Rough figures, taken from calculations and perturbed at random

Calculations on magnesium incorporated on the hafnium sublattice in monoclinic HfO₂ with approximate HSE06 hybrid DFT yield a transition level below conduction band (0/-2) of 4.66 eV. Calculations on Al on Zr's site next to C on O's site in HfZrO4 (Pc) (an ordered alloy) with approximate HSE06 hybrid DFT yield a binding energy (positive if they attract) (Al_Zr(-1) + C_O(+1) → Al_Zr–C_O(0)) of 1.09 eV.